Surrogate-model predictions

fluorite CeO2, Mo replacing a Ce atom beside Lu substituting for Ce
functional: ML-estimated HSE06
stabilization energy of the pair in Lu_Ce(-1) + Mo_Ce(+2) → Lu_Ce–Mo_Ce(+1): 0.53 eV

ZrSiO4 in I41/amd, C migration by the vacancy mechanism, zircon-type, on O's site, paired with a vacancy of O, charge 0
functional: ML-estimated HSE06
activation energy for migration: 2.58 eV

SnO, +1 state of the interstitial Pd atom, tetragonal
functional: ML-predicted r2SCAN
long-range migration barrier: 0.6 eV

hexagonal La2O3, Ta on interstitial sites in charge state +5
functional: estimated r2SCAN
energy barrier for diffusion (excluding formation): 1.78 eV

3C-SiC, Zr_Si-V_Si pair in charge state -1
functional: ML-r2SCAN
migration barrier: 4.15 eV

tetragonal SrTiO3 in I4/mcm, nearest-neighbor pair of Re at a Sr site and a Mo_Ti substitution
functional: ML-estimated HSE06
remark: shallow levels aren't counted
transition level above valence band (+2/+1): 2.85 eV

zinc-blende GaAs, substitutional F on the As site as a nearest neighbour of Si on the As sublattice
functional: ML-predicted HSE06
energy lowering upon pairing, F_As(+2) + Si_As(-1) → F_As–Si_As(+1): 0.65 eV

cuprite Cu2O, Sn_Cu-Li_i pair
functional: estimated HSE06
remark: shallow levels aren't counted
E_C − ε(+2/+1): 1.14 eV

Si in Fd-3m, migration of interstitial hafnium, diamond-cubic, charge +2
functional: ML-r2SCAN
hopping barrier for long-range diffusion: 2.02 eV

HfSiO4 in I41/amd, nearest-neighbor pair of an Y atom occupying a Hf site and substitutional Mg on the Si sublattice
functional: surrogate HSE06
complex binding energy for total charge -2: -0.2 eV

wurtzite BeO, complex of Li in place of one Be atom and a K atom at an interstitial site
functional: ML-HSE06
binding energy, neutral complex from neutral partners: 9.04 eV

monoclinic HfO2 in P21/c, 1NN complex of the Na_i defect with one Co atom in an interstitial position
functional: ML-predicted HSE06
pair binding energy for a Fermi level at mid-gap: -0.07 eV

InGaZnO4 in P2/m, substitutional Mg on the Ga site adjacent to substitutional Al on the Zn site, an ordered alloy
functional: ML-predicted HSE06
binding energy associated with Al_Zn(+1) + Mg_Ga(0) → Al_Zn–Mg_Ga(+1): 0.07 eV

baddeleyite (ZrO2), Ba_Zr substitutional defect and the Nb_Zr substitutional defect side by side
functional: ML-HSE06
remark: shallow levels aren't counted
distance of the -1/-2 level below the conduction band: 0.98 eV

wurtzite GaN in P63mc, one Sr atom in place of a host Ga atom and Sn occupying one Ga site side by side
functional: surrogate HSE06
binding energy (positive if they attract) (Sn_Ga(+1) + Sr_Ga(-1) → Sn_Ga–Sr_Ga(0)): 0.4 eV

α-Al2O3, first-neighbour pair formed by the Ag-on-Al substitution and the Se_O substitutional defect
functional: ML-predicted HSE06
remark: shallow levels aren't counted
thermodynamic +4/+3 level above the valence band: 0.43 eV

rutile GeO2, nearest-neighbor pair of a nitrogen interstitial and a beryllium interstitial
functional: surrogate HSE06
remark: shallow levels aren't counted
energy of the +3/+2 transition above the valence band top: 0.99 eV

ZnS, Hf_Zn bound to a nearest-neighbour Zn vacancy carrying total charge -2, zinc-blende
functional: ML-predicted r2SCAN
migration enthalpy: 1.74 eV

wurtzite AlN, substitutional W on the Al site and a single Mn atom replacing Al on neighbouring sites
functional: ML-estimated HSE06
pair binding energy (Mn_Al(-1) + W_Al(+2) → Mn_Al–W_Al(+1)): 1.35 eV

wurtzite ZnO in P63mc, Cl_O substitutional defect and the Zn interstitial side by side
functional: ML-estimated HSE06
remark: shallow levels aren't counted
position of the +3/+1 level above the VBM: 2.31 eV

BN in F-43m, Se on the N site paired with a W_B substitution
functional: ML-HSE06
remark: shallow levels aren't counted
transition level above valence band (0/-1): 5.51 eV

zinc-blende InP, Ga_P-Si_In pair
functional: ML-estimated HSE06
remark: shallow levels aren't counted
+2/+1 thermodynamic level below the CBM: 1.19 eV

anatase TiO2 in I41/amd, vacancy on the Ti sublattice and one B atom in place of a host Ti atom side by side
functional: estimated HSE06
remark: shallow levels aren't counted
transition level for -1/-5 relative to the VBM: 1.97 eV

β-Ga2O3, Sn in place of one Ga atom paired with interstitial Co
functional: surrogate HSE06
remark: shallow levels aren't counted
charge transition level (+3/+2) below the conduction band minimum: 2.12 eV

SnO2 in P42/mnm, interstitial Fe atom [+2], rutile
functional: surrogate r2SCAN
energy barrier for diffusion (excluding formation): 0.76 eV

α-quartz SiO2, one Cu atom in an interstitial position as a nearest neighbour of the Mg_Si substitutional defect
functional: ML-HSE06
Fermi-level-dependent binding energy at the conduction band's bottom: -0.39 eV

Ir in Fm-3m, Na migration by the vacancy mechanism, fcc, on Ir's site, paired with a vacancy of Ir
functional: ML-estimated r2SCAN
migration barrier: 2.58 eV

Mo in Im-3m, vacancy-assisted Fe on Mo sites (with V_Mo), bcc
functional: ML-predicted r2SCAN
migration enthalpy: 1.42 eV

zinc-blende ZnSe, vacancy-mediated Si_Zn (V_Zn partner) carrying total charge -2
functional: surrogate r2SCAN
migration barrier: 1.59 eV

Ge-I, substitutional Ga dopant neighboring the vanadium interstitial
functional: surrogate hybrid DFT (HSE06)
remark: shallow levels aren't counted
charge-state transition level (+/0) referenced to the VBM: 0.56 eV

C in Fd-3m, Be_i-Cu_i complex
functional: estimated HSE06
remark: shallow levels aren't counted
thermodynamic charge transition level (+2/+1) from the valence band: 1.3 eV

YF3 in Pnma, O on F moving with a neighbouring V_F in charge state -2, orthorhombic
functional: ML-r2SCAN
migration barrier: 1.5 eV